Surrogate-model predictions

At the ML-estimated HSE06 level, the 1NN complex of a single W atom replacing Si with Zn occupying one Si site in silicon shows a Fermi-level-dependent binding energy at the conduction band's bottom of 1.6 eV. At the ML-estimated HSE06 level, a nearest-neighbor pair of a Cl_i interstitial and a Pt_Si substitution in 4H-SiC shows a binding energy (positive if they attract) (Pt_Si(-1) + Cl_i(+1) → Pt_Si–Cl_i(0)) of 1.48 eV. At the ML-predicted HSE06 level, a nearest-neighbor pair of niobium substituting for gallium and a La_Ga substitution in ZB GaAs shows a binding energy (positive if they attract) (La_Ga(0) + Nb_Ga(+2) → La_Ga–Nb_Ga(+2)) of 0.12 eV. According to ML-estimated HSE06, the Nb_Ti-Te_O pair in anatase TiO2 has a complex binding energy, Nb_Ti(+1) + Te_O(0) → Nb_Ti–Te_O(+1) of -0.01 eV.